Learned estimates of DFT results.

formula  space group  case  theory  remark  result
RuPtNb  Pnma  -  ML-r2SCAN, quasi-harmonic to first order  -  mean linear thermal expansion coefficient at 300 K from r2SCAN 8 ppm/K
La8Y4Si9Ge3  Fmmm  -  ML-r²SCAN  -  bulk modulus B_0 72 GPa
ZrScLaSrO6  Pmc21  -  ML-r²SCAN  -  shear modulus μ 85 GPa
Y2Ti2C3  C2/m  (001) surface  an ML model of the study of adsorption in HSE06 (starting from r2SCAN's structures)  -  HSE06 adsorption energy of H -1.4 eV
InScN2  Pmc21  (110) surface  ML-r2SCAN+rVV10  -  E_vac − E_VBM 4.8 eV
junction between Sr0.5Ca0.5HfO3 and Y0.5Bi0.5ScO3 grown on Sr0.5Ca0.5HfO3(001)  -  -  an ML model of a dielectric-dependent hybrid with spin–orbit coupling  this method failed a lab check  conduction-band offset (Y0.5Bi0.5ScO3 minus Sr0.5Ca0.5HfO3) -0.9 eV
BiZrTbSr3Se8  C2/m  -  ML-HSE06  -  high-frequency dielectric constant 7.0
mercury sulfide  P3221  As substitutional on S  an ML model of the study of a defect (r2SCAN+rVV10, against HSE06's band edges)  further charges may be stable  formation energy of the defect with the Fermi level at mid-gap, under growth conditions that favour it 0.8 eV
V13In3  Fm-3  (201) surface  ML-r²SCAN  -  WF 4.1 eV
BaRhSn2  Cmcm  -  ML-r²SCAN  -  plasma frequency 3.8 eV
CuSr9K2As13  Cmcm  (132) face, from the bulk band edges  ML-r²SCAN  -  E_vac − E_VBM 3.5 eV
amorphous Sn0.8Zr0.2O2/1L WS2 stack  -  -  ML-r2SCAN with hybrid band edges  a learned potential made the glass; this method failed a lab check  ΔE_c (Sn0.8Zr0.2O2 relative to WS2) -1.2 eV
NbIn2O5  P63mc  neutral O vacancy, O-rich growth conditions  ML-r²SCAN  -  ΔE_f 3.3 eV
interface between Re3Mo and amorphous HfO2  -  -  ML-r²SCAN  a learned potential made the glass; this method failed a lab check  effective work function of the metal on the dielectric 4.0 eV
SnPt2Sc2S  I-42d  (110) face  ML-r²SCAN  -  E_vac − E_VBM 4.1 eV
rhombohedral Bi2Te2S(0001) with a hcp Tl(10-11) overlayer  -  -  ML-r2SCAN+rVV10 with HSE06 band edges  this method failed a lab check  n-type barrier height -0.9 eV